Machine-learning estimates:

ML-r2SCAN gives Mg2Ge2As3P (C2) a static dielectric constant ε0 of 11.7.